Q: What does ML-DFT (r2SCAN) give for Ag2YPtO6 (P21/c)?
A: The vibrational free energy at 100 K is 54.8 meV atom⁻¹.

Q: What does ML-r²SCAN + SOC give for Zr4TeH4Se3I4 (R3m)?
A: The VB spin splitting is 82.31 meV.